These calculated values have been blurred a little, so none is exact

1. baddeleyite-type HfO2, fluorine–hydrogen defect pair (F(i)–H(i)): approximate HSE06 (remark: F_i–H_i can rearrange into a lower defect) donor level (0/+) above Ev 0.77 eV